Estimated by a model fitted to DFT

With ML-estimated r2SCAN+rVV10, we obtain for Fd-3m LiZn(111) on Pmn21 Cu2CdGeS4(010) (remark: this method failed a lab check: work of separation) a work of separation (WoS) of 0.92 J/m2. With ML-estimated r2SCAN+rVV10, we obtain for thorium disulfide (001) covered by YNi2 (111) (remark: this method failed a lab check: work of separation) a work of separation (WoS) of 2.2 J/m2. With ML-estimated r2SCAN+rVV10, we obtain for C2/m AlNbO4(20-1) on I4/mmm SnF4(001) a work of separation (WoS) of 0.22 J/m2. Calculations on PtSn2 (111) covered by HfMo2 (100) with ML-estimated r2SCAN+rVV10 yield a work of separation (WoS) of 3.11 J/m2. Calculations on AgCd2GaS4 (010) covered by copper germanide (001) with ML-estimated r2SCAN+rVV10 (remark: this method failed a lab check: work of separation) yield a work of separation (WoS) of 1.04 J/m2. With ML-estimated r2SCAN+rVV10, we obtain for strontium stannate (010) covered by calcium zirconate (010) a work of separation (WoS) of 3.09 J/m2. Calculations on the lead (111)/barium fluoride (110) interface with ML-estimated r2SCAN+rVV10 (remark: this method failed a lab check: a work of adhesion's change between two substrates) yield an interfacial cleavage energy of 0.28 J/m2. With ML-estimated r2SCAN+rVV10, we obtain for dirhodium phosphide (110) covered by dimolybdenum nitride (001) a work of separation (WoS) of 3.04 J/m2. With ML-estimated r2SCAN+rVV10, we obtain for FeNi3 (110) covered by Ba2Nb5O9 (001) a work of separation (WoS) of 2.21 J/m2. Calculations on Cmcm NiB(111) on R-3m TlBiS2(10-14) with ML-estimated r2SCAN+rVV10 (remark: this method failed a lab check: work of separation) yield a work of separation (WoS) of 1.01 J/m2. With ML-estimated r2SCAN+rVV10, we obtain for Fm-3m PtSn2(111) on P63/mmc SrAgP(10-10) (remark: this method failed a lab check: work of separation) a work of separation (WoS) of 1.02 J/m2. Calculations on the strontium (111)/Re-terminated rhenium diboride (0001) interface with ML-estimated r2SCAN+rVV10 (remark: this method has passed no lab check, and failed one on pairs that react) yield an interfacial cleavage energy of 2.03 J/m2. With ML-estimated r2SCAN+rVV10, we obtain for SrN6 (113) covered by silver (111) (remark: this method failed a lab check: work of separation) a work of separation (WoS) of 0.48 J/m2. With ML-estimated r2SCAN+rVV10, we obtain for titanium digermanide (111) covered by vanadium aluminum carbide (0001) a work of separation (WoS) of 3.93 J/m2. With ML-estimated r2SCAN+rVV10, we obtain for V(110) on PdSi(011) (MnP structure) (remark: this method has passed no lab check, and failed one on pairs that react) an interfacial cleavage energy of 3.91 J/m2. Calculations on tungsten disilicide (001) covered by LaRu2 (110) with ML-estimated r2SCAN+rVV10 yield a work of separation (WoS) of 4.28 J/m2. Calculations on tantalum dioxide (110) covered by Mo3Ge (100) with ML-estimated r2SCAN+rVV10 yield a work of separation (WoS) of 2.43 J/m2. Calculations on I-43d Y2C3(100) on P-4m2 AlGaAs2(112) [zincblende (110)] with ML-estimated r2SCAN+rVV10 (remark: this method failed a lab check: work of separation) yield a work of separation (WoS) of 1.41 J/m2. With ML-estimated r2SCAN+rVV10, we obtain for I4/mmm VNi3(001) on P2/c ScNbO4(11-1) (remark: this method failed a lab check: work of separation) a work of separation (WoS) of 2.26 J/m2. With ML-estimated r2SCAN+rVV10, we obtain for Rh(111) on GaN(11−20) (wurtzite structure) (remark: this method failed its lab check) an interfacial cleavage energy of 2.43 J/m2. With ML-estimated r2SCAN+rVV10, we obtain for TiAlN2 (001) [rock salt (100)] covered by cubic tantalum nitride (100) a work of separation (WoS) of 1.78 J/m2. With ML-estimated r2SCAN+rVV10, we obtain for the antimony (0001)/Sn-terminated titanium tin carbide (0001) interface (remark: this method has passed no lab check, and failed one on pairs that react) an interfacial cleavage energy of 0.63 J/m2. Calculations on KTbS2 (0001) covered by diyttrium carbide (0001) with ML-estimated r2SCAN+rVV10 (remark: this method failed a lab check: work of separation) yield a work of separation (WoS) of 0.23 J/m2. With ML-estimated r2SCAN+rVV10, we obtain for the titanium nitride (001)/aluminum nitride (10−10) interface (remark: this method failed its lab check) an interfacial cleavage energy of 1.62 J/m2.